Predictions of a model fitted to DFT for possibly hypothetical materials (not first-principles results)

Formula  Symmetry  Method  Predicted band gap [eV]
LaY2In2Cu3Te7  P-3  ML-r2SCAN+rVV10  0.65
lithium scandium selenide (LiScSe2)  Cc  ML-r2SCAN+rVV10  1.43
GeTa7V7CrO40  Cm  ML-r2SCANh  2.99
V3Ir3Pt2  Immm  ML-DFT (r2SCAN)  0.00
Ti-Ni-W compound TiNiW5  P4/mmm  ML-DFT-PBEsol  0.00
Sr-Hf-Co-Ru compound Sr4Hf8Co3Ru9  R3  ML-DFT (r2SCAN)  0.00
CaTi2Mn10Ge12As8  Im-3  ML-DFT (r2SCAN)  0.00
Co3TaAl2C2  P3m1  ML-r2SCAN+rVV10  0.00